| Compound | Symmetry | Case | Theory | Remark | Result |
|---|---|---|---|---|---|
| ZnTiGe<sub>3</sub>S<sub>9</sub> (0 1 -1) surface | P-1, No. 2 | - | ML-r2SCAN meta-GGA | - | γ<sub>surf</sub> 0.1 J m⁻² |
| bismuth aluminum oxide BiAlO<sub>3</sub> | Pnma, No. 62 | - | ML-r²SCANh | - | static dielectric constant 68 |
| LaSc(BO<sub>3</sub>)<sub>2</sub> | R-3, No. 148 | Be<sub>B</sub> center | ML-HSE06 hybrid DFT | further charges may be stable | (+/0) charge transition level above the VBM 0.7 eV |
| Th<sub>2</sub>N<sub>2</sub>Te | I4/mmm, No. 139 | - | ML-HSE06 hybrid DFT | - | ε<sub>inf</sub> 8 |
| rubidium niobium cadmium arsenide RbNbCdAs<sub>2</sub> | I-4m2, No. 119 | - | ML-r2SCAN meta-GGA | - | estimated band gap E<sub>g</sub> 0.0 eV |
| Bi<sub>7</sub>WAs<sub>8</sub>S<sub>24</sub> | P1, No. 1 | - | ML-r²SCAN+rVV10 | - | m<sub>h</sub> 6 mₑ |
| Nb<sub>2</sub>O<sub>5</sub> (111) (B-type pentoxide type)/Pd (001) interface | - | - | ML-r²SCAN+rVV10 with HSE06 band edges | - | Φ<sub>Bn</sub> 0.9 eV |
| Ge<sub>3</sub>MnS<sub>4</sub> | P-43m, No. 215 | V<sub>Mn</sub> center, in the growth that favours it most | ML-r²SCAN+rVV10 with HSE06 band edges | further charges may be stable | defect formation energy at mid-gap 0.0 eV |
| Ti2Co2AlBi | P-42m, #111 | v_Al | ML-HSE06 hybrid DFT | further charges may be stable | (+/0) charge transition level above the VBM 0.6 eV |
| Na<sub>2</sub>Ga<sub>2</sub>SO<sub>3</sub> (1 0 0) surface | Pnnm, No. 58 | - | ML-r2SCAN meta-GGA | - | ionization potential 5.0 eV |
| BaMoRuS5F2 | P21/c | at 300 K | ML-r2SCAN meta-GGA | - | phonon thermal conductivity of the isotopically pure crystal 2.6 W/(m K) |
| scandium zinc arsenide Sc<sub>2</sub>ZnAs | Amm2, No. 38 | - | ML-r2SCAN meta-GGA | - | ρ(300 K) 43 uOhm cm |
| Cu4Ni3 | P-3m1 | - | ML-r2SCAN meta-GGA | - | ρ(300 K) 3.4 uOhm cm |
| thallium tantalum sulfide TlTaS<sub>3</sub> | Pnma, No. 62 | V<sub>Tl</sub> center | ML-r²SCAN with HSE06 band edges | further charges may be stable | (0/-) charge transition level above the VBM 0.0 eV |
| amorphous Ni36Sb31Mg28Ta5 oxide | - | - | ML-HSE06 hybrid DFT | a learned potential made the glass | estimated E<sub>g</sub> (with band tails) 4.0 eV |
| AgCuHgSiS<sub>4</sub> | I-4, No. 82 | Li<sub>Hg</sub> center | ML-HSE06 hybrid DFT | further charges may be stable | (0/-) charge transition level above the VBM 0.1 eV |
| NaYPo2 | R-3m | - | ML-r²SCAN+rVV10 | - | electron effective mass m* 0.5 mₑ |
| Na<sub>2</sub>Ge<sub>3</sub>P<sub>3</sub> | C2/m, No. 12 | - | ML-r2SCAN meta-GGA | without LO-TO splitting | highest optical phonon frequency at Γ 381 cm-1 |
| Bi<sub>2</sub>Au<sub>4</sub>P<sub>3</sub>Si | P1, No. 1 | - | ML-r2SCAN meta-GGA | - | plasma frequency ω<sub>p</sub> 3.5 eV |
| RaFe<sub>2</sub>(GeO<sub>4</sub>)<sub>2</sub> | Pna2<sub>1</sub>, No. 33 | - | ML-r²SCAN+U and HSE06 | - | static dielectric constant 9 |
| Fe<sub>9</sub>B<sub>2</sub>As<sub>4</sub> (1 1 1) surface | I-42m, No. 121 | - | ML-r2SCAN meta-GGA | - | workfunction 4.6 eV |
| NGe | P63/mmc | (10-10) surface | ML-r2SCAN meta-GGA | - | energy of adsorption of OOH (r²SCAN meta-GGA) 3.3 eV |
| Nb2SiSe2F9 | C2/c | - | ML-r²SCAN+rVV10 | - | formation enthalpy -2.9 eV per atom |
| zirconium nitride Zr<sub>4</sub>N | Cmce, No. 64 | (0 0 1) surface plane | ML-r²SCAN+rVV10 | - | workfunction 4.0 eV |